Learned estimates of DFT results for known or invented materials (not simulated directly)

When Y2NiCu2 [C2/m] is calculated with ML-r²SCAN, quasi-harmonic to first order, the mean linear thermal expansion coefficient at 300 K from r2SCAN is 13.3 ppm/K.

When the (130) facet of ordered Cd₀.₂Zn₀.₈S [I4̄] is calculated with ML-r²SCAN+rVV10, the specific surface energy is 0.74 J/m².

We ran ML-HSE06 hybrid DFT on NaPuW2Se8 [Cc] and found that its predicted bandgap energy is 1.31 eV.

When Ti₂AlCr₂SbO₁₁ [C2] is calculated with ML-HSE06 hybrid DFT, the predicted bandgap energy is 3.61 eV.

When BaMgF₄ [P1̄] is calculated with ML-r2SCAN meta-GGA, the clamped-ion permittivity ε∞ computed with the r2SCAN functional is 2.23.

We ran ML-r2SCAN meta-GGA on Au₅HgSi [P4/mmm] and found that its bulk elastic modulus is 123 GPa.

When AgMg₂InS₄ [Pmn2₁] is calculated with ML-r2SCAN meta-GGA, the shear modulus G is 17.8 GPa.

We ran an ML model of the study of adsorption in HSE06 (starting from r²SCAN's structures) on the (101̄4) facet of NaZn₂ScO₄ [R3̄m] and found that its ΔE_H* (HSE06) is 0.72 eV.

We ran ML-r²SCAN+rVV10 on a NbIr (101) [P4/mmm]/Bi₂O₂Te (112) [I4/mmm] stack (remark: this method failed a lab check) and found that its ideal work of separation (W_sep) is 2.34 J/m².

We ran ML-r²SCAN+rVV10 with HSE06 band edges on the NbN (100) [Fm3̄m]/InSb (110) [F4̄3m] interface (remark: this method failed a lab check) and found that its electron injection barrier is -0.02 eV.

When Si (111) with a Zr₅Pb₃ overlayer is calculated with ML-r²SCAN with HSE06 band edges (remark: this method failed a lab check), the electron injection barrier is 0.33 eV.

We ran ML-r2SCAN meta-GGA on the crystalline Hf₃Ir/amorphous ZrO₂ interface (remark: a learned potential made the glass; this method failed a lab check) and found that its effective work function is 3.59 eV.